# Predictions of a model fitted to DFT for materials that may not exist (not calculations)

Q: What does ML-r²SCAN+rVV10 with HSE06 band edges give for rhombohedral ZnTiO3(0001) on top of cubic Ge(100)?
A: The ΔE_v (film relative to the substrate) is -3.46 eV.

Task: estimate the ML-r²SCAN result for SrZnCo3Ge8 [Pnma].
Answer: resistivity ρ at 300 K 62 micro-ohm cm

Q: What does ML-r²SCAN give for the (0 1 0) face of CoFe5 [Cmmm]?
A: The r2SCAN-calculated hydrogen adsorption energy ΔE_H is -0.77 eV.

Task: estimate the ML-DD-r²SCANH with spin-orbit coupling result for YMgO2 [P63/mmc].
Answer: estimated band gap 1.38 eV

Task: estimate the ML-r²SCAN result for P in Ti at 700 K.
Answer: grain boundary segregation free energy -0.67 eV

Task: estimate the ML-r²SCAN+rVV10 result for Hf2NbSe6 [C2/m].
Answer: unscreened plasma frequency 2.39 eV

Task: estimate the ML-HSE06 result for the (1 0 -2) face of Ba2S4Ti [P21/c] (from the bulk band edges).
Answer: ionization potential 5.39 eV

Task: estimate the ML-r²SCAN result for the (1 0 0) face of MoPdTe4 [Pmma].
Answer: surface formation energy 0.12 J/m2